ML-r2SCAN+rVV10 gives SrCaSn$_{3}$F$_{14}$ (P4$_{3}$32, no. 212) a static permittivity of 7.6. ML-DFT-r2SCAN predicts that Gd$_{6}$Zr$_{2}$V$_{2}$O$_{17}$ (Fd-3m, no. 227) has a static permittivity of 49.3. ML-DFT-r2SCAN gives Zn$_{3}$(BS$_{3}$)$_{2}$ (P-1, no. 2) a static permittivity of 7.8. ML-DFT-HSE06 predicts that Na$_{2}$GeO$_{3}$ (sodium germanate) (P2$_{1}$, no. 4) has a static permittivity of 5.98. ML-r2SCANh gives MgZnSi2As4 (I-4) a static permittivity of 11.2. ML-DFT-r2SCAN gives Lu$_{2}$GeO$_{5}$ (P2$_{1}$/c, no. 14) a static permittivity of 12.0. ML-r2SCAN and r2SCAN+rVV10 predicts that BiCuSe$_{2}$ (Pnma, no. 62) has a static permittivity of 29.3. ML-r2SCAN and HSE06 predicts that In$_{3}$CdGaS$_{7}$ (P6$_{3}$, no. 173) has a static permittivity of 11.8. ML-DFT-r2SCAN gives SrZr(VO$_{4}$)$_{2}$ (P-1, no. 2) a static permittivity of 14.6. ML-DFT-r2SCAN gives RbNa$_{2}$ClO$_{5}$ (P6$_{3}$/mmc, no. 194) a static permittivity of 5.91. ML-DFT-r2SCAN predicts that Ag$_{4}$ZnGe$_{2}$S$_{7}$ (Cc, no. 9) has a static permittivity of 10.0. ML-r2SCANh predicts that PtO$_{2}$ (platinum dioxide) (C2/m, no. 12) has a static permittivity of 9.7. ML-DFT-r2SCAN gives Mg2CdSe3 (Fdd2) a static permittivity of 7.7. ML-r2SCANh predicts that Nd$_{2}$MoO$_{6}$ (P321, no. 150) has a static permittivity of 23.4. ML-DFT-r2SCAN predicts that NaTaTe$_{2}$ (P6$_{3}$/mmc, no. 194) has a static permittivity of 16.3. ML-DFT-r2SCAN gives KGaO$_{2}$ (potassium metagallate) (R3, no. 146) a static permittivity of 8.3.